Machine-learning estimates, not calculations

ML-HSE06 gives the nearest-neighbour pair of one Na atom in place of a host Si atom and N substituting for O in α-quartz SiO2 an energy gain upon N_O(0) + Na_Si(-2) → N_O–Na_Si(-2) of 1.56 eV.

ML-estimated HSE06 predicts that B on Hf's site next to interstitial O in HfO2 [Pca21] (remark: shallow levels aren't counted) has an energy of the -3/-5 transition above the valence band top of 5.69 eV.

ML-HSE06 gives the first-neighbour pair formed by one Ga atom in place of a host O atom and La on the Zr sublattice in monoclinic ZrO2 (remark: shallow levels aren't counted) a ε(+4/+2) referenced to the valence band edge of 2.29 eV.

ML-predicted HSE06 predicts that Ga on O's site next to Mo on Al's site in alpha-Al2O3 [R-3c] (remark: shallow levels aren't counted) has a location of ε(-2/-3) above the valence band edge of 7.31 eV.

surrogate HSE06 gives a complex of Si substituting for O and a vacant In site in crystalline InGaZnO4, with Ga and Zn ordered in rows a binding energy (positive if they attract) (between neutral defects) of 6.22 eV.

surrogate HSE06 predicts that the F_N-Nb_Ga complex in wurtzite GaN [P63mc] (remark: shallow levels aren't counted) has a transition level above valence band (+4/+3) of 1.14 eV.

ML-predicted HSE06 gives one N atom in an interstitial position directly beside a single W atom replacing Hf in Hf0.5Zr0.5O2 in hafnia's polar orthorhombic form, with Hf and Zr in alternate (001) planes (remark: shallow levels aren't counted) a ε(-3/-4) above the valence band maximum of 5.13 eV.

ML-predicted HSE06 predicts that the Na_Al-Sc_Al complex in wurtzite AlN [P63mc] (remark: shallow levels aren't counted) has a +1/0 transition level relative to the CBM (downward) of 5.21 eV.

ML-estimated HSE06 predicts that S on the Si site beside a F atom occupying a Si site in 4H-SiC (remark: shallow levels aren't counted) has a E_C − ε(+1/0) of 1.03 eV.

ML-estimated HSE06 gives the first-neighbour pair formed by Cl on the O sublattice and the Al monovacancy in rhombohedral LaAlO3 a binding energy (positive if they attract) (Cl_O(+1) + v_Al(0) → Cl_O–v_Al(+1)) of 1.99 eV.

ML-predicted HSE06 gives Ge substituting for Si and Fe at a site normally held by Si side by side in β-Si3N4 a binding energy (positive if they attract) (Fe_Si(0) + Ge_Si(0) → Fe_Si–Ge_Si(0)) of 0.04 eV.

ML-HSE06 gives Li on the Ga sublattice and one W atom in place of a host Ga atom on neighbouring sites in β-Ga2O3 [C2/m] a binding energy (positive if they attract) (Fermi level at the host's own trapped hole's level) of -0.2 eV.

surrogate HSE06 gives the Cl_As-Sb_B pair in zinc-blende BAs an equilibrium binding energy at the conduction band's bottom of 1.53 eV.

estimated HSE06 gives interstitial Cr next to interstitial Mn in rutile GeO2 [P42/mnm] an energy lowering upon pairing, Cr_i(+2) + Mn_i(+1) → Cr_i–Mn_i(+3) of 0.32 eV.

ML-estimated HSE06 predicts that Te replacing a Si atom paired with interstitial Cu in silicon (remark: shallow levels aren't counted) has a transition level above valence band (+3/+2) of 0.15 eV.

surrogate r2SCAN predicts that interstitially diffusing C in charge state +2 in In2O3 (bixbyite) has a migration barrier of 1.56 eV.

estimated HSE06 predicts that a complex of Ba replacing a W atom and a missing Se atom in 2H-WSe2 [P63/mmc] (remark: shallow levels aren't counted) has a ε(+1/0) measured down from the conduction band edge of 1.29 eV.

ML-predicted HSE06 predicts that the C_Sn substitutional defect in the first coordination shell of As occupying one Sn site in rutile SnO2 [P42/mnm] (remark: shallow levels aren't counted) has a thermodynamic +1/-1 level above the valence band of 2.61 eV.

ML-predicted HSE06 gives S at a site normally held by C immediately neighbouring substitutional Cl on the C site in C [Fd-3m] (remark: shallow levels aren't counted) a location of ε(+2/+1) above the valence band edge of 1.52 eV.

ML-estimated HSE06 predicts that one K atom in an interstitial position adjacent to a single Cl interstitial in germanium has a pair binding energy (Cl_i(+1) + K_i(+1) → Cl_i–K_i(+2)) of 0.05 eV.

surrogate r2SCAN predicts that the +3 state of W_int in wurtzite BeO has a migration barrier of 2.18 eV.

estimated HSE06 gives vacancy-mediated Fe_Mg (V_Mg partner) in charge state -1 in MgO [Fm-3m] (rock-salt) a diffusion barrier of 2.16 eV.

ML-HSE06 predicts that one Cu atom in an interstitial position directly beside a vacant N site in sinoite (Si2N2O) (remark: shallow levels aren't counted) has an energy of the +1/0 transition above the valence band top of 2.12 eV.

surrogate HSE06 predicts that the nearest-neighbour pair of Cl occupying one P site and the In-on-Ga substitution in zinc-blende GaP has an association energy for Cl_P(+1) + In_Ga(0) → Cl_P–In_Ga(+1) of 0.27 eV.